Surrogate-model predictions for possibly hypothetical materials

Ca2Pt4InS3 (P-4m2) by ML-r2SCAN meta-GGA → interband ε_2 at 5 eV 6.1
Sc₂Au₃Cu₄Si₂ (Cccm) by ML-r2SCAN meta-GGA → interband ε_2 at 5 eV 7.1
V₄Cr₄Ir₄PdRh₃ (Pmmm) by ML-r2SCAN meta-GGA → interband ε_2 at 5 eV 9
Sc₄GaSbSe₂ (P2/m) by ML-r2SCAN meta-GGA → interband ε_2 at 5 eV 7.6